A fitted model's guesses for materials that may not exist

When lanthanum aluminate (10-14) (R-3c)/RbTbSe2(10-11) (R-3m) is calculated with ML-r2SCAN+rVV10, the interface dipole is 0.91 eV. When R-3m Pt3Te4(0001) on F-43m AlP(111)A is calculated with ML-r2SCAN+rVV10, the interface dipole is 0.05 eV. We ran ML-r2SCAN+rVV10 on KSnAs(10-10) (P63mc)/KErS2(10-14) (R-3m) and found that its interface dipole is 0.31 eV. We ran ML-r2SCAN+rVV10 on diniobium carbide (100) (Pnma)/BaMg2P2(10-11) (P-3m1) and found that its interface dipole is 1.03 eV.